Machine-learning estimates for known or invented materials (not calculations).

We ran ML-HSE06 with spin–orbit coupling on ZnTe/Cd0.5625Mg0.4375Se on ZnTe(001) (remark: this method failed a lab check) and found that its barrier height for holes going from ZnTe to Cd0.5625Mg0.4375Se is 1.14 eV. When a N-on-Se substitution in MgZnSeS (space group No. 160) is calculated with ML-r2SCAN with HSE06 band edges (remark: further charges may be stable), the (0/−1) thermodynamic transition level above the valence band edge is 0.38 eV. When HfFe12Pd19Pb2Au4 (space group I4/mmm) is calculated with ML-DFT (r2SCAN), the bulk modulus B is 157 GPa. When Cmcm YGe(001) on Fm-3m Cu(110), fit 3 is calculated with ML-r2SCAN+rVV10 (remark: this method failed a lab check), the work of separation W_sep is 2.44 J m-2. When P-6m2 MoP(0001)/Fm-3m Ni2FeAl(111) is calculated with ML-r2SCAN+rVV10 (remark: this method failed a lab check), the work of separation W_sep is 4.87 J m-2. When amorphous Ge43Zr32Ti17Nb8 oxide is calculated with ML-DFT (r2SCAN) (remark: a learned potential made the glass), the static k value is 14.2. We ran an ML model of a dielectric-dependent hybrid with spin–orbit coupling on the Y0.5Bi0.5Al0.5Lu0.5O3/SrGeO3 interface on a (001) SrTiO3 substrate (remark: this method failed a lab check) and found that its barrier height for electrons going from Y0.5Bi0.5Al0.5Lu0.5O3 to SrGeO3 is -2.68 eV. We ran ML-RPBE on the (111) surface of RhCu3 (space group Pm-3m) and found that its energy of hydrogen adsorption with the revised Perdew–Burke–Ernzerhof (RPBE) functional is -0.36 eV. We ran ML-DFT (r2SCAN) on La2PdSn4 (space group No. 38) and found that its estimated electronic band gap is 0.00 eV. When tin dissolved at low concentration in Bi (space group No. 225) is calculated with ML-DFT (r2SCAN), the impurity solution energy relative to its pure element is 0.16 eV. We ran ML-DFT (PBEsol) on TiZr4N6 (space group Cmcm) and found that its estimated electronic band gap is 0.00 eV. When amorphous Si85V15 oxide is calculated with ML-DFT (r2SCAN) (remark: a learned potential made the glass), the per-atom formation energy is -2.86 eV per atom. We ran ML-DFT (r2SCAN) on Os on BeTe(001) and found that its interfacial energy σ is 2.36 J m-2. When C12H19N3O5 (space group No. 5) is calculated with ML-r2SCAN+rVV10, the bulk modulus B is 15.8 GPa. When the (107) surface of Ba2HfS4 (space group No. 139) (from the bulk band edges) is calculated with ML-DFT (r2SCAN), the IP is 5.34 eV. When a Fm-3m Li2S(111)/P6_3mc BeO(10-10) stack, fit 2 is calculated with ML-r2SCAN+rVV10 with HSE06 band edges, the barrier height for holes going from Li2S to BeO is 2.84 eV. We ran ML-DFT (r2SCAN) on the (01-18) surface of ZrCu2SiGe (space group R-3m) and found that its work function φ is 4.49 eV. We ran ML-hybrid DFT (HSE06) on a-Te37.1O40.3N22.6 (remark: a learned potential made the glass) and found that its estimated band gap including tail states is 2.50 eV. We ran ML-r2SCANh on MgZn5O6 (space group No. 12) and found that its ion-clamped dielectric constant is 4.10. We ran ML-DFT (r2SCAN) on the (730) surface of PbB2S4 (space group No. 36) (from the bulk band edges) and found that its IP is 5.96 eV. We ran ML-HSE06 with spin–orbit coupling on the In0.25Ga0.75As0.0625Sb0.9375/GaSb interface on a (001) In0.875Al0.125As substrate (remark: this method failed a lab check) and found that its barrier height for electrons going from In0.25Ga0.75As0.0625Sb0.9375 to GaSb is 0.20 eV. We ran ML-RPBE on the (0001) surface of Mg3Zn7Al2 (space group R-3m) and found that its CO adsorption energy using the revised PBE functional of Hammer, Hansen and Nørskov is -0.33 eV. When a Mg2Y2O5/SiGe stack is calculated with ML-r2SCAN with hybrid band edges (remark: a learned potential made the glass; this method failed a lab check), the conduction band offset (Mg2Y2O5 relative to SiGe) is 1.99 eV. When a Te vacancy in chalcopyrite CuInTe2 is calculated with ML-hybrid DFT (HSE06) (remark: further charges may be stable), the (+1/0) thermodynamic transition level above the valence band edge is 0.08 eV. When K9RbNa2Tl3Cu3P8 (space group No. 2) is calculated with ML-DFT (r2SCAN), the me* is 0.63 m₀. We ran ML-DFT (r2SCAN) on Zr2WMo3 (space group R-3m) and found that its bulk modulus B is 205 GPa. When Zr3TiAl6Pt4Au2 (space group No. 10) is calculated with ML-DFT (r2SCAN), the enthalpy of formation is -0.95 eV per atom. When monolayer BiOBr supported on Ni(100) is calculated with ML-r2SCAN+rVV10 with HSE06 band edges (remark: this method failed a lab check), the electron injection barrier is -0.50 eV. We ran ML-r2SCAN+rVV10 on CdZn2S3 (space group No. 9) and found that its shear modulus μ is 26.9 GPa. We ran ML-r2SCAN+U on CrWO4 (space group No. 113) (300 K) and found that its kL (no isotope scattering) is 20.7 W/m·K. We ran ML-DFT (r2SCAN) on cobalt-yttrium-iron metallic glass (48 at.% Co, 35 at.% Y and 17 at.% Fe) (remark: a learned potential made the glass; the modulus is about 15% above a fully relaxed glass's) and found that its E-modulus is 70 GPa. We ran ML-hybrid DFT (HSE06) on the (211) surface of Ba2NiWO6 (space group Fm-3m) (from the bulk band edges) and found that its IP is 6.57 eV.